Estimates, from a fitted model

Each compound, then its ML-estimated melting point T_m [K]
RuSc₃Si₃: 2000
Ru2CoSn: 1700
K2RuCl2O10: 580
Co₅B₂ (space group C2/c): 1500
K₂Sn₂TeO₅: 1200
GeClN: 880
RbAl3H10: 670
Li₂HgI₄: 610
Sc2Pb (space group Fm-3m): 1900
Cr₂Rh₃S₂: 1500
LuAlFe: 1400
BaAgWBrO₄: 1200
Ta₂PtSe₇: 1500
Hf₂ZrN₄: 2700
lutetium bromide (LuBr₃): 1200
MoNa8O6 (space group R-3): 1200
SnCl4 (space group C2/c): 290
CrZr₆ (space group I4/mcm): 1500
Tm₂₆Ho₉Rh₈: 1300
LiAsCSe (space group Pnma): 640
Cl4HgRb2: 640
C₂RhTm: 1900
F₁₆I₃Rb: 380
K9BiS6: 1100
Er26Co8Mg9: 1000
SeAs2: 750